Properties predicted by machine learning for known or invented materials:

| compound | space group | method | absorption of a small sphere in water (700 to 1350 nm) [μm²/μm³] |
|---|---|---|---|
| Pd$_2$AgGe | Cmcm | ML-r²SCAN | 5.44 |
| AcTaZrC3 | P21/m | ML-r²SCAN | 6.23 |
| La$_4$GeSbS$_2$ | P2/m | ML-r²SCAN+rVV10 | 7.29 |
| YNiZnIn | F$\bar{4}$3m | ML-r²SCAN | 5.06 |
| Ti$_2$Rh$_3$Ga | P$\bar{3}$m1 | ML-r²SCAN | 5.45 |
| LaYSe$_2$ | R$\bar{3}$m | ML-r²SCAN+rVV10 | 10.5 |
| Ca$_2$Mg$_3$Al$_2$Zn$_{10}$Cu$_2$ | R3m | ML-r²SCAN | 2.85 |
| Th$_2$Hg | I4/mcm | ML-r²SCAN | 2.81 |